Surrogate-model predictions for possibly hypothetical materials (not first-principles results)

Crystal, Symmetry, System, Method, Result
BaNaY3P6O21, P-1, -, ML-r2SCAN meta-GGA, static dielectric constant 9
(1 0 2)-oriented ReAlGe surface, P4/nmm, from the bulk band edges, ML-HSE06 hybrid DFT, ionization potential 4.6 eV